ML-r2SCAN+rVV10 predicts that tetragonal Nb₅S₂ (space group No. 139) has a mean interband ε2 from 800 to 2500 nm of 46.9.

ML-r²SCAN gives orthorhombic Ca₃IrSi₃ (space group No. 63) a states at the Fermi level of 0.435 per eV per atom.

ML-r²SCAN predicts that tetragonal Ti₄Ga₂Si₁₈W₃C₆ (space group No. 131) has a universal anisotropy index of 0.143.

ML-r2SCAN+rVV10 predicts that Ca2MnS4 (space group I4/mmm) has a mean sound speed of 3.64 km/s.